Calculated results with some random noise added

| Compound | Space group | System | Method | Remark | Result |
|---|---|---|---|---|---|
| diamond cubic Si | Fd-3m | As on Si's site next to a vacancy of Si | approximate HSE06 | - | binding energy (attraction positive) for As_Si(+1) + v_Si(0) → As_Si–v_Si(+1) 0.42 eV |
| zinc-blende CdTe | - | As substituting for Te in the first coordination shell of a single Te vacancy | approximate HSE06 | the host may rearrange around As_Te(+1) | Fermi-level-dependent binding energy at the valence band's top 0.23 eV |
| HfZrO4 | Pc | Ti substituting for Hf adjacent to a single Al atom replacing Zr, an ordered alloy | approximate HSE06 | - | binding energy of the pair in charge state -3 -0.46 eV |
| wurtzite GaN | - | nearest-neighbor pair of an extra, interstitial H atom and P in place of one N atom | approximate HSE06 | - | binding energy (positive if they attract) (between neutral defects) -0.22 eV |
| diamond-cubic Ge | Fd-3m | C occupying one Ge site paired with a single C atom replacing Ge at nearest-neighbour distance | approximate HSE06 | - | binding energy of the neutral pair -1.21 eV |
| WSe2 | P63/mmc | interstitial Mo with charge +2, bulk 2H, unpaired electrons: 4 | approximate r2SCAN | r2SCAN's barrier changed by -0.13 eV from the smaller supercell to the larger, so it may not be converged in the cell's size | activation energy for migration (within the (0 0 1) plane) 0.71 eV |
| monoclinic HfO2 | P21/c | extra Li atom between lattice sites next to the S_O substitutional defect | approximate HSE06 | some electrons of S_O–Li_i(0) may be the host's own; some electrons of S_O–Li_i(-1) may be the host's own; a level of S_O–Li_i may be missing | transition level above valence band (0/-1) 5.04 eV |
| crystalline InGaZnO4, with Ga and Zn ordered in rows | - | single Li atom replacing Zn immediately neighbouring a vacant In site | approximate HSE06 | Li_Zn–v_In(+1) can rearrange into a lower defect; the host may rearrange around Li_Zn–v_In(+1); a lower state of Li_Zn–v_In(+1) may be missing; Li_Zn–v_In(0) can rearrange into a lower defect; the host may rearrange around Li_Zn–v_In(0); Li_Zn–v_In can rearrange into a lower defect | location of ε(+1/0) above the valence band edge -0.03 eV |